Machine-learning estimates, not calculations

{"compound": "GaAs", "system": "Hf_{Ga}-Li_{i} complex", "method": "ML-estimated DFT-HSE06", "binding energy (positive if they attract) (Hf_Ga(+1) + Li_i(+1) → Hf_Ga–Li_i(+2)) [eV]": -0.26}